Surrogate-model predictions

[ML-estimated r2SCAN+rVV10] Sb2Te(0001) deposited on PtCoO2(0001): work of separation W_sep = 3.06 J/m^2
[ML-estimated r2SCAN+rVV10] CuTe(001) deposited on Pt2Ge(10-10): work of separation W_sep = 0.97 J/m^2
[ML-estimated r2SCAN+rVV10] TiB2(0001) deposited on HfB2(0001): work of separation W_sep = 8.71 J/m^2
[ML-estimated r2SCAN+rVV10] LiPb(01-12) deposited on Mo2N(001): work of separation W_sep = 1.83 J/m^2
[ML-estimated r2SCAN+rVV10] Ba2Nb5O9(001) deposited on LaPd3(100): work of separation W_sep = 2.6 J/m^2
[ML-estimated r2SCAN+rVV10] HfW2(100) deposited on LaRh2(100): work of separation W_sep = 5.54 J/m^2
[ML-estimated r2SCAN+rVV10] WN(10-12) deposited on ZrIr3(100): work of separation W_sep = 6.26 J/m^2
[ML-estimated r2SCAN+rVV10] R-3m CuRhO2(01-12) on P4/nmm PbBrF(001): work of separation W_sep = 0.57 J/m^2
[ML-estimated r2SCAN+rVV10] YSe(100) deposited on RuO2(100): work of separation W_sep = 3.19 J/m^2
[ML-estimated r2SCAN+rVV10] I4/mmm Hf3Te2(001) on R-3 MnTiO3(0001) (remark: this method failed a lab check: work of separation): work of separation W_sep = 0.52 J/m^2
[ML-estimated r2SCAN+rVV10] Pd2B(110) deposited on Sm(0001): work of separation W_sep = 3.07 J/m^2
[ML-estimated r2SCAN+rVV10] Ru(0001)/rutile-structured TiO2(100) interface (remark: this method failed a lab check: a work of adhesion's change between two substrates): work of separation W_sep = 1.32 J/m^2
[ML-estimated r2SCAN+rVV10] P63/mmc Pm(0001) on P42/nmc HfO2(100) (remark: this method failed a lab check: work of separation): work of separation W_sep = 1.67 J/m^2
[ML-estimated r2SCAN+rVV10] Ti(0001) deposited on Ta2B(101): work of separation W_sep = 4.81 J/m^2
[ML-estimated r2SCAN+rVV10] V(110)/AlF3(10−10) interface (remark: this method failed a lab check: a work of adhesion's change between two substrates): work of separation W_sep = 1.41 J/m^2
[ML-estimated r2SCAN+rVV10] SrRuO3(010) deposited on Cs2TeBr6(100) (remark: this method failed a lab check: work of separation): work of separation W_sep = 0.36 J/m^2
[ML-estimated r2SCAN+rVV10] Im-3m Mo(110) on Pm-3m SrMg(100): work of separation W_sep = 2.26 J/m^2
[ML-estimated r2SCAN+rVV10] CaSO4(100) deposited on LuPO4(100): work of separation W_sep = 1.28 J/m^2
[ML-estimated r2SCAN+rVV10] LaBi(100) deposited on cubic NbN(100): work of separation W_sep = 1.17 J/m^2
[ML-estimated r2SCAN+rVV10] Mg3Nb6O11(0001) deposited on Cs2SnCl6(111): work of separation W_sep = 0.83 J/m^2
[ML-estimated r2SCAN+rVV10] P63/m Si3N4(10-10) on F-43m YPtSb(110): work of separation W_sep = 2 J/m^2
[ML-estimated r2SCAN+rVV10] AuI(001) deposited on SrAs(10-10): work of separation W_sep = 0.58 J/m^2
[ML-estimated r2SCAN+rVV10] RhSi(110) deposited on Ni3Sn4(001): work of separation W_sep = 2.22 J/m^2
[ML-estimated r2SCAN+rVV10] Zr2Se(010) deposited on HoNiSb(110) (remark: this method failed a lab check: work of separation): work of separation W_sep = 2.14 J/m^2
[ML-estimated r2SCAN+rVV10] MoSi2(110) deposited on Ga(100): work of separation W_sep = 2.24 J/m^2
[ML-estimated r2SCAN+rVV10] Fm-3m HfB12(110) on Fm-3m Co(110): work of separation W_sep = 4.97 J/m^2
[ML-estimated r2SCAN+rVV10] P-3m1 La2O2S(0001) on Fm-3m K2SnCl6(110): work of separation W_sep = 0.22 J/m^2
[ML-estimated r2SCAN+rVV10] RuAl(110)/C49-structured TiSi2(010) interface (remark: this method has passed no lab check, and failed one on pairs that react): work of separation W_sep = 4.09 J/m^2
[ML-estimated r2SCAN+rVV10] Sn(100)/WSi2(101) interface (remark: this method has passed no lab check, and failed one on pairs that react): work of separation W_sep = 1.66 J/m^2
[ML-estimated r2SCAN+rVV10] Ir(110) deposited on Si(100) (remark: this method failed a lab check: work of separation): work of separation W_sep = 4.98 J/m^2
[ML-estimated r2SCAN+rVV10] NiSb(10-10) deposited on MgCN2(11-20) (remark: this method failed a lab check: work of separation): work of separation W_sep = 0.35 J/m^2
[ML-estimated r2SCAN+rVV10] VRh3(110) deposited on La3TaO7(001) (remark: this method failed a lab check: work of separation): work of separation W_sep = 2.59 J/m^2